Machine-learning estimates, not calculations

Formula & Method & Remark & Work of separation [J/m²] \\
\hline
P4/nmm SrHBr(001) on P4/nmm LaCuOSe(100) & ML-predicted r²SCAN+rVV10 & - & 0.4 \\
CuAu(110) deposited on YB$_{6}$(110) & ML-predicted r²SCAN+rVV10 & - & 2.42 \\
monoclinic MoO$_{2}$(010) deposited on TiSe(10-10) & ML-predicted r²SCAN+rVV10 & - & 1.68 \\
HfN(100) deposited on hexagonal MoS$_{2}$(0001) & ML-predicted r²SCAN+rVV10 & this method failed a lab check: work of separation & 1.21 \\
RuAl(110) on LiGaO$_{2}$(010) & ML-predicted r²SCAN+rVV10 & this method failed a lab check: a work of adhesion's change between two substrates & 1.93 \\
Li(111) deposited on Na$_{2}$O(111) & ML-predicted r²SCAN+rVV10 & this method failed a lab check: work of separation & 0.75 \\
VNi$_{3}$(001) deposited on ScPt$_{3}$(100) & ML-predicted r²SCAN+rVV10 & - & 5.02 \\
Sr$_{2}$Nb$_{2}$O$_{7}$(010) deposited on HgF$_{2}$(100) & ML-predicted r²SCAN+rVV10 & - & 0.94 \\
Ca(111) on Y-terminated YB$_{2}$(0001) & ML-predicted r²SCAN+rVV10 & this method has passed no lab check, and failed one on pairs that react & 1.34 \\
Pnma LaInO3(110) on Cm AlGa3N4(010) [wurtzite (11-20)] & ML-predicted r²SCAN+rVV10 & - & 2.27 \\
NiSi$_{2}$(110) deposited on BaSrTi$_{2}$O$_{6}$(100) [perovskite (110)] & ML-predicted r²SCAN+rVV10 & this method failed a lab check: work of separation & 1.83 \\
Ru(0001) deposited on Rb$_{2}$CaH$_{4}$(001) & ML-predicted r²SCAN+rVV10 & this method failed a lab check: work of separation & 0.91 \\
Ta$_{2}$C(10-10) deposited on Xe(100) & ML-predicted r²SCAN+rVV10 & this method failed a lab check: work of separation & 0.28 \\
Na(110) deposited on Zr(0001) & ML-predicted r²SCAN+rVV10 & - & 1.3 \\
P63mc BeO(11-20) on R-3 BaSnF6(11-20) & ML-predicted r²SCAN+rVV10 & - & 0.55 \\
P63/mmc Ru(10-11) on R-3m KLaO2(0001) & ML-predicted r²SCAN+rVV10 & this method failed a lab check: work of separation & 0.56 \\
Pm-3m VIr3(111) on I4/mcm Ir3Si(101) & ML-predicted r²SCAN+rVV10 & - & 5.68 \\
BaS(100) deposited on B$_{6}$P(10-11) & ML-predicted r²SCAN+rVV10 & - & 0.99 \\
I4/mmm In(110) on I4/m Hf5Te4(110) & ML-predicted r²SCAN+rVV10 & - & 0.96 \\
P63/mmc Cr2AlC(0001) on P21/c MoO2(010) & ML-predicted r²SCAN+rVV10 & - & 3.62 \\
I41/amd YSi2(001) on Pm-3m NdCd(111) & ML-predicted r²SCAN+rVV10 & - & 2.15 \\
Be(0001) on CaF$_{2}$(110) & ML-predicted r²SCAN+rVV10 & this method failed a lab check: a work of adhesion's change between two substrates & 0.35 \\
Ibam V6Si5(011) on Im-3m Na(110) & ML-predicted r²SCAN+rVV10 & - & 1.15 \\
Sb$_{2}$Te(0001) deposited on Ba$_{2}$Bi$_{2}$O$_{5}$(10-1) & ML-predicted r²SCAN+rVV10 & this method failed a lab check: work of separation & 0.28 \\
Fm-3m CsF(100) on Fddd SrN6(001) & ML-predicted r²SCAN+rVV10 & - & 0.27 \\
Nb$_{5}$Ge$_{3}$(110) deposited on Zn(10-10) & ML-predicted r²SCAN+rVV10 & - & 3.06 \\
R-3m Ba3As2O8(01-12) on P21/c LaTaO4(100) & ML-predicted r²SCAN+rVV10 & - & 1.43 \\
R-3m Sr2NBr(10-14) on P-3m1 CaI2(0001) & ML-predicted r²SCAN+rVV10 & - & 0.27 \\
Cu$_{6}$Sn$_{5}$(100) deposited on NbGa$_{3}$(101) & ML-predicted r²SCAN+rVV10 & - & 2.37 \\
F-43m Li2AgSb(110) on Fm-3m NaH(100) & ML-predicted r²SCAN+rVV10 & - & 0.47 \\
Ag$_{2}$F(01-11) deposited on Hf$_{2}$Te(001) & ML-predicted r²SCAN+rVV10 & - & 1.56 \\
CrO$_{2}$(100) deposited on Pd$_{3}$P$_{2}$S$_{8}$(0001) & ML-predicted r²SCAN+rVV10 & this method failed a lab check: work of separation & 0.45 \\